Properties predicted by machine learning (not first-principles results):

compound  space group  system  method  tunnelling percent of conductivity
BaCa₂MnO₅  Immm, #71  at a temperature of 300 K  ML-r2SCAN+U  6.1
Ni₂O₄Sn  Imma, #74  at a temperature of 300 K  ML-DFT (r2SCAN)  1.4
O₅RuY₂  Cmcm, #63  at a temperature of 300 K  ML-DFT (r2SCAN)  3.9
Al₂Gd₃O₁₂Pr₃  P1, #1  at a temperature of 300 K  ML-DFT (r2SCAN)  14.7